| formula | space group | functional | interband ε2 (1.5 eV) |
|---|---|---|---|
| Ni2GaGe | P21 | ML-r2SCAN | 28.6 |
| Ni2Ru2Sb | C2/m | ML-r2SCAN | 40.4 |
| HfCo2Sc2 | I4/mmm | ML-r2SCAN | 23.8 |
| Ba2SnAu3In4 | P-4m2 | ML-r2SCAN | 22.8 |
| B2 PdY | - | ML-r2SCAN | 9.9 |
| Ca17In2Ag3Sn7 | P2 | ML-r2SCAN | 21.1 |
| Mn3Fe26 | R3m | ML-r2SCAN | 22.2 |
| Sc2Pd8Bi | P4/mmm | ML-r2SCAN | 31.2 |
| Sc2Rh6B | Fm-3m | ML-r2SCAN | 22.2 |
| Li4Sb4SeS3 | R-3m | ML-r2SCAN | 9.3 |
| Y2ZnGe2 | P4/mbm | ML-r2SCAN | 18.7 |
| GaNiSn4Ru9 | P42/mmc | ML-r2SCAN | 36.4 |
| B2 HfPd | - | ML-r2SCAN | 11.6 |
| Si2Co3 | Fdd2 | ML-r2SCAN | 25.2 |
| ScZnGaRh | P-6m2 | ML-r2SCAN | 14.6 |
| Nb3WPd8 | Immm | ML-r2SCAN | 32.5 |